Estimated by a model fitted to DFT

## Cmcm YGe(111) on I-4 BAsO4(100)
ML-predicted r2SCAN+rVV10 results
remark: this method failed a lab check: work of separation
W_sep: 1.68 J m⁻²

## Nb3Pt (110) deposited on PbSe (110)
ML-predicted r2SCAN+rVV10 results
remark: this method failed a lab check: work of separation
W_sep: 2.55 J m⁻²

## Fm-3m Rb2Te(111) on R-3m Ba3V2O8(0001)
ML-predicted r2SCAN+rVV10 results
W_sep: 0.71 J m⁻²

## Ti8C5 (01-12) deposited on CaTe (100)
ML-predicted r2SCAN+rVV10 results
remark: this method failed a lab check: work of separation
W_sep: 1.01 J m⁻²

## Cmcm HfGe2(010) on Cmc21 Rb2S3(010)
ML-predicted r2SCAN+rVV10 results
remark: this method failed a lab check: work of separation
W_sep: 1.87 J m⁻²

## CaIn2P2 (0001) deposited on trigonal La2O3 (01-11)
ML-predicted r2SCAN+rVV10 results
W_sep: 1.33 J m⁻²

## Nb (110) deposited on NiSb (10-11)
ML-predicted r2SCAN+rVV10 results
W_sep: 3.31 J m⁻²

## P4/nmm LaSF(001) on Pm-3m RbAu(100)
ML-predicted r2SCAN+rVV10 results
W_sep: 0.66 J m⁻²